Output of a DFT surrogate for known or invented materials (not simulated directly).

According to ML-DFT-r2SCAN, TlZn2H3SO7 in Pna21 (remark: without LO-TO splitting) has a maximum zone-center phonon frequency (no LO-TO splitting) of 3472 cm⁻¹.
At the ML-r2SCAN+U level, Ac$_2$CaO$_4$ in I4/mmm (remark: without LO-TO splitting) shows a maximum zone-center phonon frequency (no LO-TO splitting) of 533 cm⁻¹.
According to ML-r2SCAN+rVV10, La$_6$P$_3$TeS$_2$ in C2/m (remark: without LO-TO splitting) has a maximum zone-center phonon frequency (no LO-TO splitting) of 269 cm⁻¹.
According to ML-DFT-r2SCAN, yttrium metaborate in Ibam (remark: without LO-TO splitting) has a maximum zone-center phonon frequency (no LO-TO splitting) of 1419 cm⁻¹.